Machine-learning estimates for known or invented materials (not calculations)

When Fe4Pd2Pt3 (space group C2/m) is calculated with ML-r²SCAN, the bulk modulus is 198 GPa.